Estimates, from a fitted model

For each compound: ML-estimated low-frequency dielectric constant; ML-estimated thermal conductivity [W/(m K)]; ML-estimated Debye temperature Θ_D [K]; ML-estimated melting point [K]; ML-estimated formation enthalpy [eV/atom]
CaCo0.92Al0.16Si1.42Ge0.5O6 | 9.2 2.7 560 1599 -2.75
Ba2DyTaGd0.0175Sm0.0005O6.04 | 35.0 3.0 417 2843 -3.50
Ca3Sb0.85Te0.15N (Pm-3m) | 22.2 2.6 395 1854 -1.26
LuAgSe2 | 15.6 1.0 192 1427 -1.31
Sr3Ta2ZnO9 | 32.2 2.3 364 2079 -3.14
LiCdF3 | 11.1 2.6 361 1099 -2.69
Ba(MoO3)2 | 15.6 3.2 337 1441 -2.43
CaBaMo2O8 | 9.8 3.0 333 1679 -2.67
Ba2TbVO6 (R-3) | 25.7 2.5 413 2263 -3.27
Zn3Dy2Co2PtO10 (C2/m) | 14.3 2.2 386 1698 -2.07
PF3 | 5.1 1.7 160 184 -2.43
LiSb3PbO9 | 17.5 3.5 414 1431 -1.66
MnAgF3 | 9.8 1.7 294 1032 -2.23
Na3Nb2GaTe4O16 | 19.3 1.1 330 1133 -1.90
V0.05Fe0.2HfS2 | 20.3 1.8 284 1759 -1.63
TlBr3 | 12.1 0.43 104 427 -0.58
PbTi0.7Sn0.3O3 | 408 1.5 304 1372 -2.25
Mg0.71Fe0.29O | 11.9 9 735 2227 -2.65
B6Te3I4O16 | 8.2 2.4 255 796 -1.70
K2Be2Ge2O7 | 6.6 3.2 449 1403 -2.41
Sr4GdB3O10 | 10.7 1.5 408 1780 -3.25
CaTl2Si2O8 | 10.9 2.1 362 1444 -2.32
Na1.34Ag0.66MoO4 | 8.6 1.4 288 977 -1.83
NaBr0.75I0.25 | 6.5 1.5 197 973 -1.75